Surrogate-model predictions

wurtzite AlN, tin at an aluminum site next to tellurium in place of one nitrogen atom / estimated HSE06 / binding energy (positive if they attract) (Sn_Al(-1) + Te_N(+1) → Sn_Al–Te_N(0)): 1.36 eV
HfZrO4 [Pc], K_Hf-V_Hf pair, an ordered alloy / estimated HSE06 / binding energy (Fermi level at the host's own trapped hole's level): 1.36 eV
monoclinic HfO2, complex formed by S replacing O and an interstitial vanadium atom / estimated HSE06 / binding energy (positive if they attract) (S_O(0) + vanadium_i(-1) → S_O–vanadium_i(-1)): 0.68 eV